Output of a DFT surrogate for real and hypothetical materials.

tin niobium oxide (Sn2NbO4) (P42/m)
functional: ML-r²SCAN + SOC
valence spin splitting coefficient α: 0.0000 eV Å

C7H4NaNO5 (P21/c)
functional: ML-r²SCAN + SOC
valence spin splitting coefficient α: 0.0000 eV Å

rubidium silver cadmium chloride (Rb2AgCdCl5) (Cmc21)
functional: ML-r²SCAN + SOC
valence spin splitting coefficient α: 0.0930 eV Å

Ti2S9 (P-1)
functional: ML-r²SCAN + SOC
valence spin splitting coefficient α: 0.0000 eV Å

calcium magnesium oxide (Ca2MgO3) (Imm2)
functional: ML-r²SCAN + SOC
valence spin splitting coefficient α: 0.0670 eV Å

vanadium strontium oxide (VSrO2) (C2/m)
functional: ML-r²SCAN + SOC
valence spin splitting coefficient α: 0.0000 eV Å

PdC3N3H4Cl (P-1)
functional: ML-r²SCAN + SOC
valence spin splitting coefficient α: 0.0000 eV Å

LaNiO2(O2) (P-1)
functional: ML-r²SCAN + SOC
valence spin splitting coefficient α: 0.0000 eV Å

C7H8Br2 (P-1)
functional: ML-r²SCAN + SOC
valence spin splitting coefficient α: 0.0000 eV Å

Sr4NiAu2O8 (I4/mmm)
functional: ML-r²SCAN + SOC
valence spin splitting coefficient α: 0.0000 eV Å

Cs11Sb3O13 (P-1)
functional: ML-r²SCAN + SOC
valence spin splitting coefficient α: 0.0000 eV Å

Cs3Mn2I5Cl2 (I4/mmm)
functional: ML-r²SCAN + SOC
valence spin splitting coefficient α: 0.0000 eV Å

SrMo2O4(AsO4)2 (P21/c)
functional: ML-r²SCAN + SOC
valence spin splitting coefficient α: 0.0000 eV Å

FrSrBrF2 (P4/mbm)
functional: ML-r²SCAN + SOC
valence spin splitting coefficient α: 0.0000 eV Å

Mg3TiO5 (I4/mcm)
functional: ML-r²SCAN + SOC
valence spin splitting coefficient α: 0.0000 eV Å

zinc silicate (Zn2SiO4) (Pnma)
functional: ML-r²SCAN + SOC
valence spin splitting coefficient α: 0.0000 eV Å

lithium tantalum nitride (Li4TaN3) (Ibca)
functional: ML-r²SCAN + SOC
valence spin splitting coefficient α: 0.0000 eV Å

SnInClF2 (P21/m)
functional: ML-r²SCAN + SOC
valence spin splitting coefficient α: 0.0000 eV Å

Na2Mg3F8 (C2/m)
functional: ML-r²SCAN + SOC
valence spin splitting coefficient α: 0.0000 eV Å

intermetallic CsK2Bi (Pmmn)
functional: ML-r²SCAN + SOC
valence spin splitting coefficient α: 0.0000 eV Å

MgGe2O5 (Cmcm)
functional: ML-r²SCAN + SOC
valence spin splitting coefficient α: 0.0000 eV Å

GeSb2O7 (C2/c)
functional: ML-r²SCAN + SOC
valence spin splitting coefficient α: 0.0000 eV Å

cesium cerium uranium sulfide (Cs2CeUS6) (Fm-3m)
functional: ML-r²SCAN + SOC
valence spin splitting coefficient α: 0.0000 eV Å

ordered Ba1.5Ca1.5MoO6 (C2/m)
functional: ML-r²SCAN + SOC
valence spin splitting coefficient α: 0.0000 eV Å

Rb8CuSn3Se4N8 (P6322)
functional: ML-r²SCAN + SOC
valence spin splitting coefficient α: 0.0695 eV Å

ordered Cs0.4Rb0.6I (C2/m)
functional: ML-r²SCAN + SOC
valence spin splitting coefficient α: 0.0000 eV Å

AgCeNS (R-3m)
functional: ML-r²SCAN + SOC
valence spin splitting coefficient α: 0.0000 eV Å

Ge7F7N3Se6 (P-1)
functional: ML-r²SCAN + SOC
valence spin splitting coefficient α: 0.0000 eV Å

calcium indium tungsten oxide (Ca3In2WO9) (C2/m)
functional: ML-r²SCAN + SOC
valence spin splitting coefficient α: 0.0000 eV Å

CaHfS2Br4 (P21)
functional: ML-r²SCAN + SOC
valence spin splitting coefficient α: 0.0942 eV Å

Rb7Na14SiB7S23 (P212121)
functional: ML-r²SCAN + SOC
valence spin splitting coefficient α: 0.0644 eV Å

KMg2Cd2Sb3 (R-3m)
functional: ML-r²SCAN + SOC
valence spin splitting coefficient α: 0.0000 eV Å